A fitted model's guesses for materials that may not exist (not simulated directly)

compound, space group, method, "constant-volume specific heat (Cv, 298 K) [J/g·K]"
PbV2SiO8, P-3, ML-r2SCAN, 0.451
FrTiF5, C2/c, ML-r2SCAN, 0.421
CaBa2TeO6, Fm-3m, ML-r2SCAN, 0.371
La3 S2, R-3m, ML-r2SCAN, 0.248